Predictions of a model fitted to DFT for real and hypothetical materials (not first-principles results).

Calculations on a Ti₂N contact on ZnO (0001̄) with ML-r2SCAN with HSE06 band edges (remark: this method failed a lab check) yield an n-type Schottky barrier height of 0.0 eV.